| Formula | Space group | Functional | Predicted band-gap energy [eV] |
|---|---|---|---|
| monoclinic Ni2ScGa2 | C2/m | ML-r²SCAN | 0.00 |